Estimates, from a fitted model

Columns: ML-estimated energy gap [electronvolts]; ML-estimated bulk modulus [GPa]; ML-estimated Debye temperature [K]; ML-estimated coefficient of thermal conductivity [W/mK]
As8 Cd1 Mg3 Si4 | 1.9, 68, 301, 4.78
Rb$_2$S$_{0.59}$Se$_{0.41}$ | 2.4, 17.3, 155, 1.45
NiBi2O4 | 2.5, 66, 252, 2.00
Mg$_{0.1}$Mn$_{0.9}$HfN$_2$ | 1.9, 192, 467, 7.0
SrCdGeSe4 | 2.5, 35.2, 203, 0.80
Cu$_{0.91}$Zn$_{0.09}$SeO$_3$ | 2.7, 47.7, 325, 2.19
Rb2TeBr5.82Cl0.18 | 2.0, 15.1, 132, 0.435
Ge1 O3 Sn1 | 2.8, 28.1, 323, 10.2